| Compound | Space group | Case | Functional | Filled surface-state position with respect to the VB maximum [eV] |
|---|---|---|---|---|
| PtTi2O6 | P21/c | (001) surface | ML-r²SCAN+rVV10 | 0.236 |
| GeV₂O₄La₂(110) | Pnma, no. 62 | - | ML-r²SCAN+U | 0.177 |
| Na3La2US6 | C2/m | (20-3) surface | ML-r²SCAN | 0.177 |
| Ni2V4MoO15 | P-1 | (1-10) surface | ML-r²SCAN+U | 0.278 |
| Li3VF6 | Pna21 | (100) surface | ML-r²SCAN+U | 0.350 |
| NaPrSnO4 | P4/nmm | (101) surface | ML-r²SCAN | 0.271 |
| Ti₂MgO₅(010) | P-1, no. 2 | - | ML-r²SCAN+U | 0.364 |
| Sr₃CaSc₂Al₆O₁₆(210) | P2/m, no. 10 | - | ML-r²SCAN | 0.82 |
| C₁₂H₁₀MgO₅S(021) | C2/c, no. 15 | - | ML-r²SCAN+rVV10 | 0.377 |
| CaV(PO4)2 | P4/mmm | (100) surface | ML-r²SCAN | 0.56 |
| Sc8OsSi7O28 | Cm | (11-1) surface | ML-r²SCAN | 0.279 |
| CaBON(011) | P2₁/c, no. 14 | - | ML-r²SCAN | 0.494 |